Surrogate-model predictions

bixbyite Y2O3, C_O-W_Y complex by ML-predicted HSE06 (remark: shallow levels aren't counted) → (0/-1) level measured from the valence band maximum 3.84 eV
α-quartz SiO2, interstitial K paired with a K atom at an interstitial site by estimated HSE06 → Fermi-level-dependent binding energy at the valence band's top -0.95 eV
crystalline InGaZnO4, with Ga and Zn ordered in rows, complex of beryllium at a zinc site and zinc substituting for oxygen by ML-HSE06 → binding energy associated with Be_Zn(0) + Zn_O(+2) → Be_Zn–Zn_O(+2) 0.95 eV
zinc-blende ZnTe, interstitial H next to interstitial Ni by ML-estimated HSE06 → fixed-charge binding energy (q = -1) 0.38 eV
beta-Ga2O3 in C2/m, complex of substitutional Sn on the Ga site and K substituting for Ga at nearest-neighbour separation by ML-estimated HSE06 (remark: shallow levels aren't counted) → CBM-referenced depth of ε(+1/0) 3.05 eV
wurtzite GaN in P63mc, nearest-neighbour configuration of interstitial C and a single Ga interstitial by ML-predicted HSE06 (remark: shallow levels aren't counted) → +3/+2 thermodynamic level (from VBM) 1.1 eV
beta-Si3N4, substitutional Y on the Si sublattice beside Ga in place of one Si atom by ML-predicted HSE06 (remark: shallow levels aren't counted) → transition level above valence band (-1/-2) 1.73 eV
SiC in P63mc, interstitial Cu diffusion, 4H, charge 0 by surrogate HSE06 → hopping barrier for long-range diffusion 1.23 eV
diamond-cubic Ge in Fd-3m, nearest-neighbor pair of a Cl_Ge substitution and a C_Ge substitution by estimated HSE06 → pair binding energy at total charge 0 0.91 eV
zinc-blende InP, one Cd atom in place of a host In atom with interstitial Mn as its nearest neighbour by surrogate HSE06 → stabilization energy of the pair in Cd_In(-1) + Mn_i(+2) → Cd_In–Mn_i(+1) 0.91 eV
monoclinic ZrO2, N atom occupying an O site next to Sb substituting for Zr by ML-predicted HSE06 → binding energy (positive if they attract) (N_O(+2) + Sb_Zr(+1) → N_O–Sb_Zr(+3)) -0.04 eV
ZrSiO4 in I41/amd, interstitially diffusing S in the -2 charge state, zircon-type by surrogate r2SCAN → rate-limiting migration barrier 0.46 eV
HfO2, interstitial Mn carrying total charge 0, monoclinic by ML-r2SCAN → migration barrier 2.61 eV
anatase (TiO2), Be on Ti's site next to interstitial F by surrogate HSE06 (remark: shallow levels aren't counted) → depth of the 0/-1 level below the CBM 2.42 eV
α-Al2O3, Se at a site normally held by O as a nearest neighbour of an empty O lattice site by ML-predicted HSE06 (remark: shallow levels aren't counted) → transition level for +2/+1 relative to the VBM 3.77 eV
rutile SnO2, Si at a site normally held by Sn paired with Sb at a site normally held by Sn at nearest-neighbour distance by estimated HSE06 → charge-neutral pair binding energy 0.11 eV
zinc-blende GaAs, Mn_i defect immediately neighbouring the H interstitial by ML-HSE06 (remark: shallow levels aren't counted) → location of ε(+2/+1) above the valence band edge 0.05 eV
diamond, Al in place of one C atom next to a Na interstitial by ML-predicted HSE06 → binding energy for Al_C(-1) + Na_i(+1) → Al_C–Na_i(0) 1.3 eV
wurtzite BeO in P63mc, In on Be's site next to a vacancy of O by ML-HSE06 (remark: shallow levels aren't counted) → transition level below conduction band (+1/0) 3.05 eV
wurtzite AlN, Se replacing a N atom paired with a Co interstitial by ML-HSE06 → binding energy of the neutral pair 1.24 eV
In0.5Ga0.5As, with In and Ga in alternate (001) planes (the real alloy is mostly random), Sr-on-In substitution adjacent to the Ge-on-Ga substitution by estimated HSE06 → pair binding energy (Ge_Ga(+1) + Sr_In(-1) → Ge_Ga–Sr_In(0)) 0.28 eV
c-Si, complex of Be in place of one Si atom and a Si atom at an interstitial site by surrogate HSE06 → binding energy (positive if they attract) (between neutral defects) 4.19 eV
zinc-blende CdTe, first-neighbour pair formed by one In atom in place of a host Cd atom and one Fe atom in place of a host Cd atom by ML-HSE06 → neutral-state association energy 0.11 eV
HfSiO4 in I41/amd, Ga on Hf's site next to interstitial vanadium (V, which isn't a vacancy) by ML-estimated HSE06 → binding energy (positive if they attract) (between neutral defects) 5.8 eV
bulk 2H-MoS2, complex of the O_i defect and the V_S defect at nearest-neighbour separation by estimated HSE06 → pair binding energy (v_S(0) + O_i(0) → v_S–O_i(0)) 1.15 eV
zinc-blende SiGe, single Al atom replacing Si paired with substitutional N on the Ge site at nearest-neighbour distance, an ordered alloy by estimated HSE06 → binding energy for all-neutral constituents 1.68 eV
cubic ZnSe, Sc substituting for Zn next to a Mn interstitial by ML-predicted HSE06 → binding energy (positive if they attract) (Fermi level at the conduction band's bottom) 0.67 eV
bixbyite In2O3 in Ia-3, interstitial Li atom immediately neighbouring Cd substituting for In by surrogate HSE06 (remark: shallow levels aren't counted) → E_C − ε(+2/+1) 2.48 eV
HfZrO4 in Pc, single Zn atom replacing Zr adjacent to the Cr interstitial, an ordered alloy by estimated HSE06 (remark: shallow levels aren't counted) → thermodynamic -1/-2 level above the valence band 4.28 eV
zinc-blende BAs, Mo_B-N_As pair by ML-HSE06 → reaction energy gain for Mo_B(0) + N_As(-1) → Mo_B–N_As(-1) 1.74 eV
wurtzite ZnO in P63mc, Na_Zn substitutional defect next to an interstitial Be atom by estimated HSE06 → binding energy (positive if they attract) (Fermi level at the conduction band's bottom) 1.58 eV
ZnS in F-43m, +3 state of Br on S moving with a neighbouring V_S, zinc-blende by estimated r2SCAN → migration barrier 1.69 eV